Approximate values from a learned model for real and hypothetical materials (not calculations).

With ML-r2SCAN+U, we obtain for a neutral O vacancy in Y3NbO7 (I2_13, no. 199) (O-rich chemical potentials) a defect formation energy of 5.78 eV.
With ML-DFT-r2SCAN, we obtain for a neutral Os vacancy in Rb2NiOs3O12 (C2, no. 5) (Os-rich chemical potentials) a defect formation energy of 4.69 eV.
Calculations on a neutral Ca vacancy in Ca6RuN5 (P63/mcm) (Ca-rich) with ML-DFT-r2SCAN yield a defect formation energy of 3.47 eV.
Calculations on a neutral O vacancy in CuAl3O5 (P21/m) (O-rich) with ML-DFT-r2SCAN yield a defect formation energy of 5.76 eV.
Calculations on a neutral Sb vacancy in La3Ni2Sb3O14 (R-3m, no. 166) (Sb-rich chemical potentials) with ML-r2SCAN+U yield a defect formation energy of 10.30 eV.
Calculations on a neutral S vacancy in CaCu2GeS4 (I-42m, no. 121) (S-rich chemical potentials) with ML-r2SCAN+rVV10 yield a defect formation energy of 2.11 eV.
Calculations on a neutral Mn vacancy in BiMnGaO5 (P-1, no. 2) (Mn-rich chemical potentials) with ML-r2SCAN+U yield a defect formation energy of 9.15 eV.
With ML-DFT-r2SCAN, we obtain for a neutral O vacancy in Ba3CeMo2O9 (C2/c) (O-rich) a defect formation energy of 5.19 eV.
Calculations on a neutral Si vacancy in Ni7AgSi8 (P-1, no. 2) (Si-rich chemical potentials) with ML-DFT-r2SCAN yield a defect formation energy of 1.20 eV.
Calculations on a neutral As vacancy in InAl3As4 (P-43m, no. 215) (As-rich chemical potentials) with ML-DFT-r2SCAN yield a defect formation energy of 4.12 eV.
Calculations on a neutral N vacancy in ZnHfN (Pmm2, no. 25) (N-rich chemical potentials) with ML-DFT-r2SCAN yield a defect formation energy of 3.62 eV.
With ML-DFT-r2SCAN, we obtain for a neutral Cs vacancy in CsDySb2Se5 (Pnma) (Cs-rich) a defect formation energy of 3.83 eV.
With ML-DFT-r2SCAN, we obtain for a neutral Te vacancy in LiPtTe (F-43m, no. 216) (Te-rich chemical potentials) a defect formation energy of 2.27 eV.
Calculations on a neutral N vacancy in Li6Si2GeN6 (P2_1, no. 4) (N-rich chemical potentials) with ML-DFT-r2SCAN yield a defect formation energy of 3.98 eV.
Calculations on a neutral Pd vacancy in Sc2PdGe (Fm-3m, no. 225) (Pd-rich chemical potentials) with ML-DFT-r2SCAN yield a defect formation energy of 1.34 eV.
Calculations on a neutral Ge vacancy in AgSnGeS4 (Imma, no. 74) (Ge-rich chemical potentials) with ML-r2SCAN+rVV10 yield a defect formation energy of 1.50 eV.
Calculations on a neutral N vacancy in Sc4TiN5 (I4/m, no. 87) (N-rich chemical potentials) with ML-DFT-r2SCAN yield a defect formation energy of 3.93 eV.
With ML-DFT-r2SCAN, we obtain for a neutral Tm vacancy in KTm2InBiSb (Cmmm) (Tm-rich) a defect formation energy of 2.31 eV.
With ML-DFT-r2SCAN, we obtain for a neutral O vacancy in CaNb2O4 (Pbcm, no. 57) (O-rich chemical potentials) a defect formation energy of 5.81 eV.
Calculations on a neutral Si vacancy in TmCoSi (Pnma, no. 62) (Si-rich chemical potentials) with ML-DFT-r2SCAN yield a defect formation energy of 3.55 eV.
With ML-DFT-r2SCAN, we obtain for a neutral C vacancy in Na2Fe2Ge2C (C2/m, no. 12) (C-rich chemical potentials) a defect formation energy of 1.07 eV.
With ML-DFT-r2SCAN, we obtain for a neutral W vacancy in Y2InIr8W2 (P6_3/mmc, no. 194) (W-rich chemical potentials) a defect formation energy of 1.85 eV.
Calculations on a neutral Sn vacancy in Cs2Cu2SnS4 (Fddd, no. 70) (Sn-rich chemical potentials) with ML-r2SCAN+rVV10 yield a defect formation energy of 3.22 eV.
Calculations on a neutral Al vacancy in CdAl4O7 (C2/c) (Al-rich) with ML-DFT-r2SCAN yield a defect formation energy of 12.91 eV.
Calculations on a neutral N vacancy in Cr4GaN2 (Cmcm, no. 63) (N-rich chemical potentials) with ML-DFT-r2SCAN yield a defect formation energy of 2.16 eV.
With ML-DFT-r2SCAN, we obtain for a neutral O vacancy in RuTlP3O11 (R-3c) (O-rich) a defect formation energy of 2.69 eV.
Calculations on a neutral N vacancy in C12H14CaN8 (P2_1/c, no. 14) (N-rich chemical potentials) with ML-DFT-r2SCAN yield a defect formation energy of 2.39 eV.
Calculations on a neutral O vacancy in Ag2NbO4 (P2/m, no. 10) (O-rich chemical potentials) with ML-DFT-r2SCAN yield a defect formation energy of 1.05 eV.
Calculations on a neutral Pt vacancy in NbVPt2 (R-3m, no. 166) (Pt-rich chemical potentials) with ML-r2SCAN+rVV10 yield a defect formation energy of 3.28 eV.
With ML-DFT-r2SCAN, we obtain for a neutral N vacancy in Ta7MoN8 (P-6m2, no. 187) (N-rich chemical potentials) a defect formation energy of 2.34 eV.
With ML-DFT-r2SCAN, we obtain for a neutral V vacancy in V2WO8 (Cm) (V-rich) a defect formation energy of 11.42 eV.
Calculations on a neutral N vacancy in CoCr6N4 (P6_3/mcm, no. 193) (N-rich chemical potentials) with ML-DFT-r2SCAN yield a defect formation energy of 1.53 eV.